## As2TeSeS (space group P21/m), at 300 K
ML-r2SCAN results
isotopically pure lattice thermal conductivity: 1.20 W/(m K)

## tetragonal Ag$_2$CaGeO$_4$ (space group I$\bar{4}$, tetragonal), temperature: 300
ML-r2SCAN+rVV10 results
mean lattice thermal conductivity with one isotope of each element at 300 K by the Boltzmann equation in r2SCAN: 0.64 W/(m K)

## ErZnAsO (space group P4/nmm), at 300 K
ML-r2SCAN results
isotopically pure lattice thermal conductivity: 5.3 W/(m K)

## RbMnBr3 (space group Pnma), at 300 K
ML-r2SCAN+U+rVV10 results
isotopically pure lattice thermal conductivity: 0.74 W/(m K)

## rhombohedral Bi$_3$ScS$_6$ (bismuth scandium sulfide) (space group R$\bar{3}$, rhombohedral), for T = 300 K
ML-r2SCAN+rVV10 results
isotopically pure lattice thermal conductivity: 1.31 W/(m K)

## monoclinic Tl$_3$InTeSe$_3$ (space group Cm, monoclinic), temperature: 300
ML-r2SCAN+rVV10 results
mean lattice thermal conductivity with one isotope of each element at 300 K by the Boltzmann equation in r2SCAN: 0.36 W/(m K)

## orthorhombic Nd$_2$SiO$_4$Se (space group Pbcm, orthorhombic), for T = 300 K
ML-r2SCAN results
isotopically pure lattice thermal conductivity: 2.64 W/(m K)

## triclinic CaSi$_2$Ga$_2$O$_8$ (space group P$\bar{1}$, triclinic), for T = 300 K
ML-r2SCAN results
isotopically pure lattice thermal conductivity: 2.65 W/(m K)

## RbZn(HSeO3)2Cl (space group P2/c), at 300 K
ML-r2SCAN results
isotopically pure lattice thermal conductivity: 1.07 W/(m K)

## orthorhombic Zn$_3$Mn$_2$O$_8$ (zinc manganese oxide) (space group Cmce, orthorhombic), for T = 300 K
ML-r2SCAN+U results
isotopically pure lattice thermal conductivity: 2.87 W/(m K)

## monoclinic K$_2$In$_2$Bi$_2$Sb$_5$As (space group P2$_1$/m, monoclinic), temperature: 300
ML-r2SCAN results
mean lattice thermal conductivity with one isotope of each element at 300 K by the Boltzmann equation in r2SCAN: 0.94 W/(m K)

## monoclinic BaCr(VO$_4$)$_2$ (space group C2/m, monoclinic), for T = 300 K
ML-r2SCAN+U results
isotopically pure lattice thermal conductivity: 2.45 W/(m K)

## MnRh2O4 (space group Fd-3m), at 300 K
ML-r2SCAN+U results
isotopically pure lattice thermal conductivity: 48 W/(m K)

## tetragonal AcInSe$_2$ (actinium indium selenide) (space group I4$_1$/amd, tetragonal), temperature: 300
ML-r2SCAN results
mean lattice thermal conductivity with one isotope of each element at 300 K by the Boltzmann equation in r2SCAN: 1.14 W/(m K)

## rhombohedral rhodium(III) fluoride (space group R$\bar{3}$c, rhombohedral), for T = 300 K
ML-r2SCAN+U results
isotopically pure lattice thermal conductivity: 28.1 W/(m K)

## rhombohedral Mg$_2$Zr$_2$Zn$_3$O$_9$ (magnesium zirconium zinc oxide) (space group R$\bar{3}$m, rhombohedral), for T = 300 K
ML-r2SCAN results
isotopically pure lattice thermal conductivity: 9.6 W/(m K)